## amorphous Ni58Ir34W8
ML-r²SCAN results
remark: a learned potential made the glass
gravimetric density: 14.98 g/cc

## a-SiO2/a-HfO2 (oxide layer: 75% P + 25% Ba)
ML-r²SCAN results
remark: a learned potential made the glass; this method failed a lab check; the HfO2 is largely crystalline
ΔVt: -0.749 V

## AgAt [F-43m]
ML-HSE results
ΔHf: -0.22 eV/atom

## Mg3MoO6 [R-3], substitutional chlorine on the oxygen site (Cl(O))
ML-r²SCAN with HSE06 band edges results
remark: further charges may be stable
(+/0) charge transition level above the VBM: 3.16 eV

## Pa2NiC2 [I4/mmm]
ML-r²SCAN results
bulk modulus K: 180 GPa

## Ta3Sb/AlGaSb2(001) stack
ML-r²SCAN results
specific interface energy γi: 1.03 J/m²

## interface between Pb(111) and TaC(001)
ML-r²SCAN+rVV10 results
remark: this method failed a lab check
work of separation W_sep: 1.03 J/m²

## (3 1 0) PrCo4As12 surface [Im-3]
ML-r²SCAN results
ΔE_ads(CH3) at the r²SCAN level: 0.36 eV